Machine-learning estimates, not calculations

- Cmcm TaB(001) on R-3c Ni3C(10-14): ML-r2SCAN+rVV10 interfacial work of separation 5.2 J/m^2
- I-42d CdSnP2(101) on Cmcm BaZnOS(110): ML-r2SCAN+rVV10 interfacial work of separation 1 J/m^2
- TiAl3-type NbGa₃(101) deposited on cubic LuPd(100): ML-r2SCAN+rVV10 interfacial work of separation 3.1 J/m^2
- I41md NbAs(103) on R-3m SrCN2(11-20): ML-r2SCAN+rVV10 (remark: this method failed a lab check: work of separation) interfacial work of separation 0.8 J/m^2